# Predictions of a model fitted to DFT for possibly hypothetical materials (not first-principles results)

crystal; symmetry; system; method; electron effective mass m* [m₀]
TlCu₂Br₂Cl; Cmcm; -; ML-r²SCAN+rVV10; 0.53
Ba₃AlO₄F; Pnma; -; ML-DFT (r2SCAN); 1.07
Sc(TeO₃)F; P2₁/m; -; ML-DFT (r2SCAN); 1.39
SrCuP; P213; -; ML-DFT (r2SCAN); 0.90
ordered ZnInAgTe₀.₇₅Se₂.₂₅; Cm; -; ML-HSE06 with spin-orbit coupling where it matters, over all directions; 0.105
Np₃Ga₂Hg₃Br₂₈; P1; -; ML-r²SCAN+rVV10; 24.4
SrCo₂Sb₂Pb₃O₁₂; C222; -; ML-r²SCAN+U; 8.3
BaCaMn₂O₅; C2; -; ML-r²SCAN+U; 1.81
Be₈SN₄O; P2₁; -; ML-DFT (r2SCAN); 0.57
Zr₂TiO₆; P2/c; -; ML-HSE06 with spin-orbit coupling where it matters, over all directions; 3.9
(CF₄)(NOF₃); R3m; -; ML-r²SCAN+rVV10; 1.99
Ba₃Al₂S₆; C2/c; -; ML-r²SCAN+rVV10; 1.36
C18H20Br2N4O6; P-1; -; ML-r²SCAN+rVV10; 6.9
Li₇CoN₄; P4₂/nmc; -; ML-DFT (r2SCAN); 2.34
C10F7N3O; P-1; -; ML-r²SCAN+rVV10; 4.9
Ag₈PbMg₁₆CdGa₆S₃₂; P-42m; carriers: electrons; ML-HSE06 with spin-orbit coupling where it matters, over all directions; 0.37
Cs₃Na₄TlCdCl₁₂; P-1; -; ML-r²SCAN+rVV10; 1.45
C₈H₁₆N₂O₆; P2₁/c; -; ML-DFT (r2SCAN); 8.0
O₅H₂AgP₅; Pna2₁; -; ML-r²SCAN+rVV10; 2.18
Sr₂Zn₇Bi₂Sb₄P₈; C2/c; -; ML-r²SCAN+rVV10; 0.249
Sr₉H₁₅NO₇; P2₁; -; ML-r²SCAN+rVV10; 1.55
CdZn₂S₃; Cc; -; ML-DFT (r2SCAN); 0.190
Cs2CuBiCl6; Cm; -; ML-r²SCAN+U; 0.58
Sr2Hf3Co2SnI2O12; Cmcm; -; ML-DFT (r2SCAN); 6.7
LaNpW₂F₁₅; Ibam; -; ML-DFT (r2SCAN); 23.7
La₂Ni₂O₃Se₂; I4/mmm; -; ML-DFT (r2SCAN); 2.19
Sr₄Nb₂O₉; P-1; -; ML-DFT (r2SCAN); 1.60
ordered Cs₂Te₀.₂₅Se₀.₇₅; I4/mmm; -; ML-r²SCAN+rVV10; 0.36
Sr₃Cr₂O₈; C2; -; ML-r²SCAN+U; 8.1
Bi₄IrO₉; R-3c; -; ML-DFT (r2SCAN); 3.0
Zn₂Fe₈CuBi₄O₂₁; P2₁/c; -; ML-DFT (r2SCAN); 9.2
LiMnInBr4; Cmce; -; ML-r²SCAN+U+rVV10; 1.28